Estimates for ideal, clean interfaces

{"compound": "P-3m1 TiTe2(0001) on P21/m TiS3(10-1)", "method": "ML-predicted r2SCAN+rVV10", "remark": "this method failed a lab check: work of separation", "work of separation W_sep [J/m^2]": 0.3}
{"compound": "Fm-3m Ni(111) on C2/m NbAs2(001)", "method": "ML-predicted r2SCAN+rVV10", "work of separation W_sep [J/m^2]": 3.7}